These calculated values have been blurred a little, so none is exact.

For the Mg_Si–Mg_Si center in beta-silicon nitride, the (2-/3-) charge transition level above the VBM at the approximate PBE0 level of theory is 2.49 eV.
For the (1+/0) charge transition level above the VBM for the La_Zr–F_O center in zircon (ZrSiO4), the approximate PBE0 value is 0.64 eV.
We consider In on Sn's site next to a vacancy of O in α-SnO (P4/nmm), for which the approximate DFT (r2SCAN) (1+/1-) charge transition level above the VBM is about 0.4 eV.
The (2-/3-) charge transition level above the VBM for the Vac_Mo–Vac_Mo center in 2H-molybdenum disulphide (#194) (remark: v_Mo–v_Mo(-3) may not be converged; v_Mo–v_Mo can rearrange into a lower defect), according to approximate hybrid DFT (HSE06), is 0.85 eV.
The entry for the H_i–Vac_Be center in wurtzite beryllium oxide records the approximate PBE0 (1-/3-) charge transition level above the VBM as about 8.6 eV.
